Task: estimate the ML-r2SCAN+rVV10 shifted to the HSE06 gap result for K₂Cd₂Po₂S (C2/m).
Answer: efficiency of an ideal solar cell 0.5 μm thick by direct absorption 27.8 %

Task: estimate the ML-r2SCAN result for CsLiAg2Cl4 (I-42m).
Answer: r2SCAN gap without the coupling 2.36 eV

Q: What does ML-r2SCAN give for KPd2S2 (I4/mmm)?
A: The colour CIELAB (L*) is 62.0.

Task: estimate the ML-r2SCAN result for VSb₂ (C2/m).
Answer: states at Fermi level with spin-orbit coupling 0.176 per eV per atom